Calculated results with some random noise added

Task: estimate the approximate r²SCAN result for vacancy-mediated Pt diffusion on the Zr sublattice in N1 Zr1 [Fm-3m] (rock-salt).
Answer: barrier to long-range migration in three dimensions 3.42 eV